amorphous Bi49Mn40Si11 oxide by ML-r2SCAN (remark: a learned potential made the glass) => static dielectric constant 20.2
SrMg$_2$Al$_9$ in #10 by ML-r2SCAN => bulk modulus 63 GPa
amorphous (La$_{0.5}$Al$_{0.38}$Ga$_{0.12}$)$_2$O$_3$ by ML-r2SCAN (remark: a learned potential made the glass) => per-atom formation energy -3.30 eV/atom
ZnSe/Al$_{0.1875}$Ga$_{0.8125}$As$_{0.3125}$P$_{0.6875}$ heterojunction on a (110) AlAs$_{0.1875}$P$_{0.8125}$ substrate by ML-HSE06 + SOC (remark: this method failed a lab check) => valence band offset (first layer relative to the second layer) -0.42 eV
SrMgB$_4$O$_8$ in #60 by ML-r²SCAN0 => static ε$_r$ 6.34
Y$_2$Cu$_2$Zn (001) in #71 by ML-r2SCAN => hydrogen adsorption energy calculated with the r²SCAN functional -0.73 eV
KTaO$_3$/SrZrO$_3$ heterojunction on a (001) SrTiO$_3$ substrate by an ML model of a dielectric-dependent hybrid + SOC (remark: this method failed a lab check) => conduction band offset (second layer relative to the first layer) 1.93 eV
MgGa2Te4 in R-3m by ML-HSE06 => estimated bandgap 0.62 eV
SrZr$_x$Hf$_{1-x}$O$_3$ (x = 0.25)/LaYO$_3$ heterojunction on a (001) Ba$_{0.5}$Ca$_{0.5}$HfO$_3$ substrate by an ML model of a dielectric-dependent hybrid + SOC (remark: this method failed a lab check) => conduction band offset (second layer relative to the first layer) 1.11 eV
Eu6HfSiGe3S16 in C2/m, neutral S vacancy, S-rich by ML-r2SCAN => E$_{form}$ 1.81 eV
BaSe3 in P-421m, C on Se's site by ML-HSE06 (remark: further charges may be stable) => E(0/+) - E$_{VBM}$ 0.51 eV
Bi(0001)/C-terminated Ti$_3$AlC(001) (antiperovskite type) stack by ML-r²SCAN+rVV10 (remark: this method failed a lab check) => interfacial cleavage energy 1.12 J/m²
Re$_3$HS$_4$ (001) in #12 by ML-r²SCAN+rVV10 => VBM depth below vacuum 5.85 eV
NaLi3O2 in P4/nmm, N on O's site by ML-HSE06 (remark: further charges may be stable) => E(0/+) - E$_{VBM}$ 1.11 eV
SiO$_2$(10$\bar{1}$0) (P3$_2$21) with a SnS$_2$(0001) (P$\bar{3}$m1) overlayer by ML-r²SCAN+rVV10 with HSE06 band edges => valence band offset (film relative to the substrate) 2.47 eV
amorphous Si-B-Y-O (cation ratio Si:B:Y = 64:20:16) by ML-r²SCAN+rVV10 (remark: a learned potential made the glass) => energy of formation ΔE$_f$ -3.02 eV/atom
CrRu on a-SiO$_2$ by ML-r2SCAN (remark: a learned potential made the glass) => ideal work of separation with unrelaxed surfaces 1.25 J/m²
LiVF$_6$ in #148 by ML-r2SCAN => formation energy -3.08 eV/atom
GaSn$_2$Si$_2$ (001) in #82 by ML-r2SCAN => carbon adsorption energy calculated with the r²SCAN functional 3.22 eV
AlP(100) (F$\bar{4}$3m) with a BaTiSi$_3$O$_9$(0001) (P$\bar{6}$c2) overlayer by ML-r²SCAN+rVV10 with HSE06 band edges => valence band offset (film relative to the substrate) -2.48 eV
a-Al$_{0.5}$Si$_{0.5}$O$_{1.5}$N$_{0.17}$/InSb stack by ML-r²SCAN with hybrid band edges (remark: a learned potential made the glass; this method failed a lab check) => conduction-band offset ΔE$_c$ (insulator relative to the semiconductor) 4.17 eV
Sc$_3$PSe$_2$ in #164 by ML-r2SCAN => bulk modulus 92 GPa
Y$_8$RhPd$_2$ in #12 by ML-r2SCAN => plasma frequency 2.05 eV
CdSe$_{1-x}$Te$_x$ (x = 0.8125)/MgTe heterojunction on a (001) InP substrate by ML-HSE06 + SOC (remark: this method failed a lab check) => conduction band offset (second layer relative to the first layer) 0.90 eV